A fitted model's guesses for materials that may not exist (not first-principles results).

N (P63/mmc)
functional: ML-r2SCAN+rVV10
remark: without LO-TO splitting
highest Γ-point phonon frequency: 2607 1/cm

Cd7GaP16 (P1)
functional: ML-HSEsol
remark: without LO-TO splitting
highest Γ-point phonon frequency: 491 1/cm

NaMgAl₃H₁₂ (P2₁/c)
functional: ML-r²SCAN
remark: without LO-TO splitting
highest Γ-point phonon frequency: 2007 1/cm

CrSbSe₄ (C2/m)
functional: ML-r2SCAN+rVV10
remark: without LO-TO splitting
highest Γ-point phonon frequency: 279 1/cm

ZnGa₆Al (Amm2)
functional: ML-r²SCAN
remark: without LO-TO splitting
highest Γ-point phonon frequency: 251 1/cm

Be₆Si₄CO₁₂ (I4̄3m)
functional: ML-r²SCAN
remark: without LO-TO splitting
highest Γ-point phonon frequency: 1042 1/cm

Sr2LaGaS5 (R-3c)
functional: ML-r2SCAN+rVV10
remark: without LO-TO splitting
highest Γ-point phonon frequency: 386 1/cm

Nd₃Ti₂Nb₃GeBi₆O₂₇ (P2₁)
functional: ML-r²SCAN
remark: without LO-TO splitting
highest Γ-point phonon frequency: 886 1/cm

Ca₃S₂Se (Immm)
functional: ML-r2SCAN+rVV10
remark: without LO-TO splitting
highest Γ-point phonon frequency: 268 1/cm

MgTa₃Hg₂ (P3m1)
functional: ML-r²SCAN
remark: without LO-TO splitting
highest Γ-point phonon frequency: 256 1/cm

Sr3WO6 (R-3)
functional: ML-r2SCANh
remark: without LO-TO splitting
highest Γ-point phonon frequency: 796 1/cm

brownmillerite Sr₂Co₂O₅ (Pnma)
functional: ML-r2SCAN+U
remark: without LO-TO splitting
highest Γ-point phonon frequency: 701 1/cm

ordered MnSn₀.₅Si₀.₅O₃ (I2₁2₁2₁)
functional: ML-r2SCAN+U
remark: without LO-TO splitting
highest Γ-point phonon frequency: 898 1/cm

MgPdO₂ (R3̄m)
functional: ML-r2SCAN+U
remark: without LO-TO splitting
highest Γ-point phonon frequency: 603 1/cm

Ba₃Ra₆Mg₃Se₈S₄ (P1)
functional: ML-r2SCAN+U
remark: without LO-TO splitting
highest Γ-point phonon frequency: 335 1/cm

CaGeAs₆RuW₃ (P1̄)
functional: ML-r²SCAN
remark: without LO-TO splitting
highest Γ-point phonon frequency: 312 1/cm